Approximate values from a learned model for materials that may not exist.

[ML-r2SCAN+rVV10 with HSE06 band edges] P21/c Bi2O3(010) on Pnma Ca2SiO4(010): valence band offset ΔE_v (positive if lower in the substrate) = 1.15 eV
[ML-r2SCAN+rVV10 with HSE06 band edges] YScO₃ (100) grown on MgGeP₂ (001): valence band offset ΔE_v (positive if lower in the substrate) = -2.82 eV
[ML-r2SCAN+rVV10 with HSE06 band edges] ScVO₄ (101) grown on cubic La₂O₃ (110): valence band offset ΔE_v (positive if lower in the substrate) = -0.98 eV
[ML-r2SCAN+rVV10 with HSE06 band edges] P63/m Si3N4(10-10) on P-3m1 SrMg2Sb2(10-11): valence band offset ΔE_v (positive if lower in the substrate) = -2.29 eV
[ML-r2SCAN+rVV10 with HSE06 band edges] GeSb₂Te₄ (0001) grown on Ca₂PI (0001): valence band offset ΔE_v (positive if lower in the substrate) = 0.89 eV
[ML-r2SCAN+rVV10 with HSE06 band edges] CeO₂ (110) grown on SnO₂ (100): valence band offset ΔE_v (positive if lower in the substrate) = 0.87 eV
[ML-r2SCAN+rVV10 with HSE06 band edges] Na₂HgO₂ (110) grown on Ca₃SnO (100): valence band offset ΔE_v (positive if lower in the substrate) = -3.40 eV
[ML-r2SCAN+rVV10 with HSE06 band edges] Pnma TlAgTe(101) on P21 HfThO4(102) [ferroelectric hafnia (210)]: valence band offset ΔE_v (positive if lower in the substrate) = 2.86 eV